About these data: all values are estimated by a machine-learned model of the named method and are neither calculated nor measured. Some random noise has been added.

The ML-predicted r2SCAN meta-GGA data give the relaxed separation work for Al(111)/B-terminated HfB2(0001) (aluminium diboride type) with carbon at 3.4 atoms per nm² between film and substrate (remark: not checked against measurements) as 2.21 J/m².
The ML-predicted r2SCAN meta-GGA functional places the dopant segregation energy (best interface site relative to the semiconductor interior, negative if the interface is preferred) for sulfur on the Ge sublattice sitting between the CoSi2 film and the Ge(111) surface (remark: an idealized interface) at -2.2 eV.
For the Cu_i–S_C complex in 4H-SiC (P63mc), we find the ML-predicted HSE06 hybrid DFT binding energy (positive if they attract) (between neutral defects) to be about 0.21 eV.
With the ML-predicted HSE06 hybrid DFT functional, the total binding energy (neutral cluster relative to all its separate neutral parts, positive if bound) for a single SbC2V defect in diamond-cubic germanium works out to 1.89 eV.
For a system consisting of P on Sb's site next to interstitial Ru in zinc-blende GaSb (F-43m), the ML-predicted HSE06 hybrid DFT binding energy of the complex (neutral pair from neutral constituents, > 0 is attractive) is 0.4 eV.
Next is the complex formed by Mn on the Si site and Sb on the Si site in zinc-blende Si$_{0.5}$Ge$_{0.5}$ (an ordered alloy), where ML-predicted HSE06 hybrid DFT puts the E$_{bind}$ for neutral defects (positive if bound) at 1.6 eV.
System: a nearest-neighbor Fᵢ–Wᵢ pair in germanium (Ge); functional: ML-predicted HSE06 hybrid DFT; binding energy of the complex (> 0 is attractive) for neutral defects: 1.0 eV.
Note on a vacancy whose nearest neighbours include one Ga and three C in diamond cubic silicon (Fd-3m) (remark: all defects neutral): cumulative binding energy with ML-predicted HSE06 hybrid DFT is 2.7 eV.
The ML-predicted HSE06 hybrid DFT value of the pairing energy for neutral defects (positive if bound) for the Ca_Si–V_O complex in alpha-quartz SiO2 is about 5.9 eV.
